props['CeTlGe (I41md, #109)']['ML-estimated cell parameter a'] = '4.473 Å'
props['PrAu2.8Ni1.2Cd2 (I4/mmm, #139)']['ML-estimated cell parameter a'] = '4.930 Å'
props['LiH3I4']['ML-estimated longitudinal sound velocity'] = '2.25 km·s⁻¹'
props['Co3Si4']['ML-estimated incompressibility'] = '241 GPa'
props['Zn0.34Mg0.66S']['ML-estimated room-temperature thermal conductivity'] = '1.89 W m⁻¹ K⁻¹'
props['Fe0.74Co0.26P']['ML-estimated Vickers hardness'] = '10.2 gigapascals'
props['CsSrCl3']['ML-estimated incompressibility'] = '25.5 GPa'
props['La0.95Tb0.05Au0.936Sb2']['ML-estimated incompressibility'] = '79 GPa'